Approximate values from a learned model for known or invented materials (not simulated directly).

When triclinic BaLaPr<sub>3</sub>Si<sub>10</sub>N<sub>18</sub> in #2 is calculated with ML-r2SCAN, the electron effective mass is 2.19 electron masses.